Estimates, from a fitted model

ML-estimated band gap [electron-volts]
HoO6SbSr2 | 4.09
Dy2Ge3K2O10 | 4.81
Hg3Rb2S4 | 2.64
LiV0.8P0.2CuO4 | 2.30
GdRbS3Zn | 3.62
Eu3Pr2S7 | 1.57
YbV1.5BiP0.5O8 | 2.89
AgCuAl2Se4 | 2.59
BaCeGe2Se6 | 1.76
Bi2CrO7Sb (No. 227) | 1.85
Li9SiIO10 | 4.58
Ag2SrGeS3.9Se0.1 | 1.83
CdNaPS4 (No. 33) | 3.18
Sm0.265Al0.1In0.265Ga0.37As | 0.87
Ag2Hg3S8Si2 | 2.34
BiSBr0.97Cl0.03 | 1.92
Cd2Se3Zn | 1.96
P4/mbm Pb2C0.94Nb0.06Cl2O3 | 3.78
GaNaS2 | 3.55
Bi2Cu0.32O0.02Se2.98 | 0.63
Cl4CrCs2O2 | 2.08
O11P4Pb2 | 5.20
GeSe0.92Er0.08 | 1.15
Co0.05Ni0.95TiO3 | 2.49